TiB2 in contact with InP(100)
functional: ML-r2SCAN with HSE06 band edges
remark: this method failed a lab check
φ_Bn: 0.33 eV

CsGa(NH2)4 (P4/n)
functional: ML-r2SCAN+rVV10
effective mass of electrons: 0.40 m0

Ca2HgO2Cl2 (C2/m)
functional: ML-HSE06
predicted energy band gap: 4.82 eV

BaMgPF (P4/nmm)
functional: ML-HSE06
high-frequency relative permittivity: 5.06